# Estimates from a network trained on simulations

With ML-DFT-r2SCAN, we obtain for a largely disordered Zr₃Ba electrode on amorphous HfO₂, with 2 interfacial O atoms per nm² (remark: a learned potential made the glass) a unrelaxed work of separation of 3.45 J/m².

With ML-DFT-r2SCAN, we obtain for a Pb₃Sc electrode on amorphous ZrO₂, with 7 interfacial O atoms per nm² (remark: a learned potential made the glass) a unrelaxed work of separation of 3.76 J/m².

With ML-DFT-r2SCAN, we obtain for a ReIr electrode on amorphous SiO₂ (remark: a learned potential made the glass) a unrelaxed work of separation of 0.84 J/m².

Calculations on an IrSc electrode on amorphous ZrO₂ with ML-DFT-r2SCAN (remark: a learned potential made the glass) yield a unrelaxed work of separation of 3.91 J/m².

Calculations on a crystalline RuW electrode on amorphous SiO₂ with ML-DFT-r2SCAN (remark: a learned potential made the glass) yield a unrelaxed work of separation of 1.52 J/m².

With ML-DFT-r2SCAN, we obtain for a Tc₃Pt electrode on amorphous HfO₂ (remark: a learned potential made the glass) a unrelaxed work of separation of 2.38 J/m².

Calculations on a PtSc electrode on amorphous ZrO₂, with 2 interfacial O atoms per nm² with ML-DFT-r2SCAN (remark: a learned potential made the glass) yield a unrelaxed work of separation of 3.96 J/m².

Calculations on a crystalline WZrC₂ electrode on amorphous HfSiO₄, with 7 interfacial O atoms per nm² with ML-DFT-r2SCAN (remark: a learned potential made the glass) yield a unrelaxed work of separation of 1.39 J/m².

Calculations on crystalline Ir3Hf on amorphous HfO2 with ML-DFT-r2SCAN (remark: a learned potential made the glass) yield a unrelaxed work of separation of 3.33 J/m².

With ML-DFT-r2SCAN, we obtain for a crystalline HfWC₂ electrode on amorphous HfO₂ (remark: a learned potential made the glass) a unrelaxed work of separation of 2.07 J/m².

Calculations on an InW electrode on amorphous Al₂O₃ with ML-DFT-r2SCAN (remark: a learned potential made the glass) yield a unrelaxed work of separation of 0.50 J/m².

Calculations on a largely disordered RuTl electrode on amorphous HfO₂, with 2 interfacial O atoms per nm² with ML-DFT-r2SCAN (remark: a learned potential made the glass) yield a unrelaxed work of separation of 1.47 J/m².